| Crystal | Method | Remark | Formation energy E_f [eV per atom] |
|---|---|---|---|
| a-Co₀.₈₁Zr₀.₀₄B₀.₁₅ | ML-r²SCAN | a learned potential made the glass | 0.0 |
| melt-quenched amorphous Zr₀.₉₄Sr₀.₀₆O₁.₉₄ | ML-r2SCAN+rVV10 | a learned potential made the glass | -3.7 |
| melt-quenched amorphous HfNbOxNy (Hf:Nb = 90:10, O:N = 50:50) | ML-r2SCAN+rVV10 | a learned potential made the glass | -2.6 |
| melt-quenched amorphous Hf₀.₃₅Ti₀.₃₅Si₀.₂₂La₀.₀₈O₁.₉₆ | ML-r2SCAN+rVV10 | a learned potential made the glass | -3.4 |